These calculated values have been blurred a little, so none is exact

{"compound": "β-Si3N4", "system": "H_i defect and the B_Si substitutional defect on neighbouring sites", "method": "approximate HSE06", "defect-pair binding energy for B_Si(-1) + H_i(+1) → B_Si–H_i(0) [eV]": 1.56}
{"compound": "quartz-type GeO2", "system": "O-site N with an adjacent O vacancy, q = +1", "method": "approximate r2SCAN", "remark": "r2SCAN's barrier changed by -0.34 eV from the smaller supercell to the larger, so it may not be converged in the cell's size; In r2SCAN a form with the empty site further from the guest, or the host further rearranged, lies up to 1.4 eV below the lowest compact form; The r2SCAN search in 243 sites also met a path whose top is at only about 2.0 eV", "migration barrier (in all three dimensions) [eV]": 2.86}
{"compound": "baddeleyite-type HfO2", "system": "nearest-neighbor pair of a Sc_Hf substitution and N substituting for O", "method": "approximate HSE06", "remark": "N_O–Sc_Hf(+4) has rearranged away from the named sites", "binding energy (positive if they attract) (N_O(+4) + Sc_Hf(0) → N_O–Sc_Hf(+4)) [eV]": 1.8}
{"compound": "Cu", "system": "interstitially diffusing N, fcc", "method": "approximate r2SCAN", "hopping barrier for long-range diffusion (in all three dimensions) [eV]": 1.33}